Estimates for ideal, clean interfaces

hexagonal Ru(0001)/trigonal AlPO$_4$(0001) stack
functional: ML-r2SCAN+rVV10
remark: this method failed a lab check: work of separation
ideal work of separation: 1.47 J/m2

trigonal BiPO$_4$(10$\bar{1}$0)/orthorhombic KAs(001) stack
functional: ML-r2SCAN+rVV10
ideal work of separation: 1.15 J/m2

Fm-3m ScSb(100) on Cmcm YGe3(001)
functional: ML-r2SCAN+rVV10
ideal work of separation: 1.08 J/m2

P63/mmc Ho(10-11) on I4/mmm Sr4P2O(001)
functional: ML-r2SCAN+rVV10
remark: this method failed a lab check: work of separation
ideal work of separation: 1.16 J/m2

perovskite Ti$_3$AlN(110)/tetragonal Ta$_5$Si$_3$(110) stack
functional: ML-r2SCAN+rVV10
ideal work of separation: 4.25 J/m2

B2 TbZn(100)/cubic TiC(100) stack
functional: ML-r2SCAN+rVV10
ideal work of separation: 2.56 J/m2

P-421c Pd4S(100) on Cmce BaSiN2(010)
functional: ML-r2SCAN+rVV10
remark: this method failed a lab check: work of separation
ideal work of separation: 0.88 J/m2

face-centered cubic Ag(111)/orthorhombic YF$_3$(101) stack
functional: ML-r2SCAN+rVV10
remark: this method failed a lab check: work of separation
ideal work of separation: 0.38 J/m2